entry: Br₀.₂F₀.₈PSrZn [P4/nmm] | ML-estimated lattice constant a | 3.891 Å